Si0.84Zr0.16OxNy glass (N/(N+O) = 0.2) by ML-r²SCAN+rVV10 (remark: a learned potential made the glass) → formation energy -2.61 eV/atom
Al0.77Y0.17Mg0.06O1.47 glass by ML-r²SCAN+rVV10 (remark: a learned potential made the glass) → formation energy -3.33 eV/atom
amorphous Ti47Sc39Zr14 oxide by ML-r²SCAN+rVV10 (remark: a learned potential made the glass) → formation energy -3.55 eV/atom
B7Co71Ti22 glass by ML-DFT-r2SCAN (remark: a learned potential made the glass) → formation energy -0.07 eV/atom
amorphous S42Sn4Se54 by ML-r²SCAN+rVV10 (remark: a learned potential made the glass) → formation energy 0.07 eV/atom
Sb9Se68Te23 glass by ML-r²SCAN+rVV10 (remark: a learned potential made the glass) → formation energy 0.05 eV/atom
SiO2-Y2O3-SrO-La2O3 glass (24.4 mol% SrO, 15.9 mol% Y2O3 and 6.1 mol% La2O3, balance SiO2) by ML-r²SCAN+rVV10 (remark: a learned potential made the glass) → formation energy -3.41 eV/atom
Hf0.45Sc0.38La0.17OxNy glass (N/(N+O) = 0.09) by ML-r²SCAN+rVV10 (remark: a learned potential made the glass) → formation energy -3.57 eV/atom
Ge37S24Te39 glass by ML-r²SCAN+rVV10 (remark: a learned potential made the glass) → formation energy -0.06 eV/atom
Cu21Fe9Y70 glass by ML-DFT-r2SCAN (remark: a learned potential made the glass) → formation energy 0.05 eV/atom
Y0.93Al0.07O1.5 glass by ML-r²SCAN+rVV10 (remark: a learned potential made the glass) → formation energy -3.76 eV/atom
Y2O3-TiO2 glass (44.9 mol% Y2O3, balance TiO2) by ML-r²SCAN+rVV10 (remark: a learned potential made the glass) → formation energy -3.69 eV/atom
Y0.96Al0.04OxNy glass (N/(N+O) = 0.41) by ML-r²SCAN+rVV10 (remark: a learned potential made the glass) → formation energy -2.82 eV/atom
SnO2-In2O3-WO3 glass (21.2 mol% In2O3 and 20.6 mol% WO3, balance SnO2) by ML-r²SCAN+rVV10 (remark: a learned potential made the glass) → formation energy -1.86 eV/atom
amorphous Fe67B26W7 by ML-DFT-r2SCAN (remark: a learned potential made the glass) → formation energy 0.05 eV/atom
amorphous Hf70Lu30 oxynitride with 10% N by ML-r²SCAN+rVV10 (remark: a learned potential made the glass) → formation energy -3.54 eV/atom
amorphous Te33Sb20Se47 by ML-r²SCAN+rVV10 (remark: a learned potential made the glass) → formation energy -0.03 eV/atom
Al7S13Te80 glass by ML-r²SCAN+rVV10 (remark: a learned potential made the glass) → formation energy -0.02 eV/atom
amorphous Nb92Na8 oxynitride with 67% N by ML-r²SCAN+rVV10 (remark: a learned potential made the glass) → formation energy -1.70 eV/atom
Ge21Sb19Se35Te25 glass by ML-r²SCAN+rVV10 (remark: a learned potential made the glass) → formation energy -0.09 eV/atom
Ba8Sb12Sn20Te60 glass by ML-r²SCAN+rVV10 (remark: a learned potential made the glass) → formation energy -0.23 eV/atom
Si0.85La0.15OxNy glass (N/(N+O) = 0.45) by ML-r²SCAN+rVV10 (remark: a learned potential made the glass) → formation energy -2.17 eV/atom
SnO2-GeO2-P2O5-Ta2O5 glass (38.6 mol% GeO2, 11.4 mol% P2O5 and 2.3 mol% Ta2O5, balance SnO2) by ML-r²SCAN+rVV10 (remark: a learned potential made the glass) → formation energy -1.88 eV/atom
Al2O3-SiO2-B2O3 glass (24.6 mol% SiO2 and 9.6 mol% B2O3, balance Al2O3) by ML-r²SCAN+rVV10 (remark: a learned potential made the glass) → formation energy -3.09 eV/atom
Ge16S23Se61 glass by ML-r²SCAN+rVV10 (remark: a learned potential made the glass) → formation energy -0.06 eV/atom
amorphous Bi50Al24W21Ti5 oxide by ML-r²SCAN+rVV10 (remark: a learned potential made the glass) → formation energy -2.12 eV/atom
In2O3-SnO2-WO3 glass (30 mol% WO3 and 25 mol% In2O3, balance SnO2) by ML-r²SCAN+rVV10 (remark: a learned potential made the glass) → formation energy -1.91 eV/atom
B0.51Bi0.49O1.5 glass by ML-r²SCAN+rVV10 (remark: a learned potential made the glass) → formation energy -1.91 eV/atom
Ga2O3/WO3-doped ZnO glass (11.7 mol% Ga2O3 and 7.8 mol% WO3) by ML-r²SCAN+rVV10 (remark: a learned potential made the glass) → formation energy -1.75 eV/atom
Si0.57Mg0.43OxNy glass (N/(N+O) = 0.25) by ML-r²SCAN+rVV10 (remark: a learned potential made the glass) → formation energy -2.49 eV/atom
amorphous La54Ti37Y9 oxide by ML-r²SCAN+rVV10 (remark: a learned potential made the glass) → formation energy -3.66 eV/atom
Ga2O3/TiO2-doped HfO2 glass (12.4 mol% Ga2O3 and 12.4 mol% TiO2) by ML-r²SCAN+rVV10 (remark: a learned potential made the glass) → formation energy -3.36 eV/atom